A fitted model's guesses for materials that may not exist

Q: What does ML-HSE06, on the structure from r2SCAN+U give for Sr3Ca2Tl2Se3O14 (P21)?
A: The optical permittivity ε_opt is 3.29.

Q: What does ML-r2SCAN+rVV10 with HSE06 band edges give for Zn_Ge in GeSb4S7 (P21/m) (remark: further charges may be stable)?
A: The acceptor ionization energy (0/−) is 1.55 eV.

Task: estimate the ML-r2SCAN+rVV10 with HSE06 band edges result for I4/mmm KrF2(101) on I-42d CuAlTe2(110).
Answer: valence band lineup (KrF2 measured from CuAlTe2) -2.58 eV

Task: estimate the ML-r2SCAN+rVV10 result for the (Mo_Sn + Sn_Mo) defect complex in MoSnTe2 (R3m) (charge: 0).
Answer: energy cost of swapping two nearby atoms 3.78 eV

Task: estimate the ML-RPBE result for the (001) surface of Ti4Zn4Hg (I4/mmm).
Answer: DFT-RPBE adsorption energy E_ads of H -0.02 eV

Task: estimate the ML-DFT (r2SCAN) result for BaYZnNbO6 (P1) (at 300 K).
Answer: isotopically pure κph 2.09 W/mK

Q: What does ML-r2SCAN+rVV10 with HSE06 band edges give for the NaH(100)/BaCaSi(001) [Pnma] interface?
A: The valence band lineup (NaH measured from BaCaSi) is -3.05 eV.

Q: What does ML-DFT (r2SCAN) give for RbY3Hf2O9 (P21/m)?
A: The ε(0) is 14.6.

Q: What does ML-r2SCAN+rVV10 give for RbMoSeS (P-1)?
A: The K0 is 57 GPa.

Task: estimate the ML-r2SCAN+rVV10 result for the Bi(0001)/SrVO3(110) (cubic perovskite structure) interface (remark: this method failed a lab check).
Answer: interface separation energy 0.39 J/m²

Task: estimate the ML-r2SCAN+rVV10 result for BaInAgSe3 (Cmcm).
Answer: hole mass 0.85 m0

Q: What does ML-r2SCAN+rVV10 with HSE06 band edges give for VFeSb(110) with a FeCo(110) overlayer (remark: this method failed a lab check)?
A: The ΦBn is 0.64 eV.